Neural-network predictions for materials that may not exist (not calculations).

melt-quenched amorphous Se62Ga33Ge5 by ML-r2SCAN+rVV10 (remark: a learned potential made the glass) => tensile modulus 32 GPa
LaMo2SbO9 (C2/c) by ML-DFT (r2SCAN) => electron effective mass m* 3 m_e
monoclinic Bi5TiTaSeO15 (C2), neutral O vacancy (V_O), O-rich limit by ML-DFT (r2SCAN) => formation energy 1.5 eV
orthorhombic SrCaNi2Ge (Fdd2) by ML-DFT (r2SCAN) => B0 60 GPa
Mo3Pd2Ir4Zn2Mg (I4/mmm) by ML-DFT (r2SCAN) => heat of formation -0.3 eV atom⁻¹
amorphous Si63Y29Ta8 oxide by an ML model of a learned potential => dens. 3.5 g/cc
orthorhombic HfCaSe3 (Pnma), (001) face by ML-r2SCAN+rVV10 => ionization potential 5.9 eV
Be3Al2Si3As8 (P-4), P on Si's site by an ML model of the study of a defect (r2SCAN, against HSE06's band edges) (remark: further charges may be stable) => defect formation energy at mid-gap under the most favorable growth conditions 1.0 eV